1. Ba₃Sc₂O₅Te (space group P4/mmm), migration of the O vacancy, ion charge: -2, path: the easiest: ML-HSE06 on a learned potential's paths migration barrier 0.8 eV
2. a-Zr₀.₇₉Li₀.₁₈Si₀.₀₃O₁.₇₃: ML-r²SCAN+rVV10 (remark: a learned potential made the glass) gravimetric density 5.1 g cm⁻³
3. AgMg(110) on a Pd₂Si(101̄1) substrate: ML-r²SCAN+rVV10 (remark: this method failed a lab check) work of separation 2.3 J m-2
4. Sc₂CrBiO₈ (space group Cmmm): ML-hybrid DFT (HSE06) estimated band-gap energy 0.8 eV
5. CuSCN (space group R3m), H interstitial: ML-DD-RSH-CAM (remark: further charges may be stable) acceptor ionization energy (−/0) 2.0 eV
6. NiTa₂(P₂O₇)₃ (space group Cm): ML-DFT (r2SCAN) effective mass (holes) 12 m₀
7. Cs₃HfMo₂(SO₄)₆ (space group P3̄): ML-r²SCAN+U modulus of elasticity in shear 19 GPa
8. Ag₂HgTiS₄ (space group C2/m): ML-DFT (r2SCAN) effective mass (holes) 0.7 m₀
9. Mo(110) on Hf-ended SrHfO3(101) (orthorhombic perovskite structure): ML-r²SCAN+rVV10 (remark: this method failed a lab check) work of separation 1.8 J m-2
10. Ba₂ZnN₂ (space group P2₁/c): ML-DFT (r2SCAN) (remark: without LO-TO splitting) highest optical phonon frequency at Γ 621 cm^-1
11. La5Ag10As3Se8S4 (space group R-3m), (01-15) surface: ML-DFT-PBEsol surface energy 0.5 J m-2
12. ordered Sn₀.₁₂₅Ge₀.₈₇₅Te (space group R3m), H interstitial: an ML model of the study of a defect (r²SCAN+rVV10, against HSE06's band edges) (remark: further charges may be stable) E_f(defect) at EF = (EV + EC)/2 for the most favorable chemical potentials 1.6 eV
13. interface of MgSe₀.₉₃₇₅S₀.₀₆₂₅ with Al₀.₅In₀.₅As, (001) orientation, at the in-plane lattice constant of InP: ML-HSE06+SOC (remark: this method failed a lab check) CBO (In₀.₅Al₀.₅As − MgS₀.₀₆₂₅Se₀.₉₃₇₅) -0.4 eV
14. Sr₃P₁₄ (space group P2₁/c), Ge atom occupying a P lattice site, in the growth that favours it most: ML-r²SCAN with HSE06 band edges (remark: further charges may be stable) formation energy (EF = Eg/2) 0.7 eV
15. KInAl₂Te₄ (space group I422): ML-DFT (r2SCAN) B0 22 GPa
16. amorphous Zr56Ni26Ge11Sr7 oxide: ML-DFT (r2SCAN) (remark: a learned potential made the glass) zero-frequency dielectric constant 18
17. a-Hf₀.₉Ti₀.₁O₂/Si insulator-semiconductor interface: ML-r²SCAN with hybrid band edges (remark: a learned potential made the glass; this method failed a lab check) conduction-band offset ΔEc (Hf₀.₉Ti₀.₁O₂ relative to Si) 1.2 eV
18. Zn₃BeSe₄ (space group P4̄3m): ML-DFT (r2SCAN) (remark: without LO-TO splitting) highest optical phonon frequency at Γ 452 cm^-1
19. Cu₃Au(111) on a Hf-terminated SrHfO₃(010) substrate: ML-r²SCAN+rVV10 with HSE06 band edges n-type Schottky barrier 2.7 eV
20. face-centered cubic Ag(100) on a rhombohedral B₆P(101̄1) substrate: ML-r²SCAN+rVV10 with HSE06 band edges (remark: this method failed a lab check) n-type Schottky barrier 1.7 eV
21. Cu₆NbVTe₈ (space group P4̄2m), at 300 K: ML-r²SCAN+rVV10 phonon thermal conductivity of the isotopically pure crystal 5 W/(m·K)
22. Pb16Zr15WO48 (space group P1), (011) surface: ML-DFT (r2SCAN) IP 3.5 eV
23. monolayer h-BN on Cd(0001): ML-r²SCAN+rVV10 with HSE06 band edges (remark: this method failed a lab check) n-type Schottky barrier 2.4 eV
24. ScHf₅Te₄ (space group C2/m), neutral missing Te atom, Te-rich: ML-DFT (r2SCAN) formation energy E_f 3.6 eV
25. interface of Ga₀.₅Al₀.₅N with In₀.₁₂₅Al₀.₄₃₇₅Ga₀.₄₃₇₅N, (0001) orientation, at the in-plane lattice constant of GaN: ML-HSE06+SOC (remark: this method failed a lab check) CBO (In₀.₁₂₅Al₀.₄₃₇₅Ga₀.₄₃₇₅N − Al₀.₅Ga₀.₅N) -0.5 eV
26. YGa (space group P6₃/mmc), (202̄1)-oriented surface: ML-DFT (r2SCAN) E_ads of COOH (r2SCAN) -2.6 eV
27. MnTa₃C₄ (space group Pm3̄m), neutral missing Mn atom, Mn-rich: ML-DFT (r2SCAN) formation energy E_f 1.4 eV
28. interface of ZnTe with Zn₀.₃₁₂₅Cd₀.₁₈₇₅Mg₀.₅Se, (001) orientation, at the in-plane lattice constant of InP: ML-HSE06+SOC (remark: this method failed a lab check) VBO (ZnTe − Zn₀.₃₁₂₅Cd₀.₁₈₇₅Mg₀.₅Se) 1.4 eV
29. amorphous silicon tantalum oxynitride (Ta/(Si+Ta) = 0.13, N/(N+O) = 0.18): ML-hybrid DFT (HSE06) (remark: a learned potential made the glass) estimated Eg including tail states 3.7 eV
30. K₃MnO₂ (space group P4₂/mnm): ML-DFT (r2SCAN) (remark: without LO-TO splitting) highest optical phonon frequency at Γ 608 cm^-1
31. Pb3Ta on amorphous ZrO2: ML-DFT (r2SCAN) (remark: a learned potential made the glass; this method failed a lab check) effective work function (EWF) 4.2 eV
32. La₉Y₃Mn₂Ag₂ (space group P4mm): ML-DFT (r2SCAN) estimated band-gap energy 0.0 eV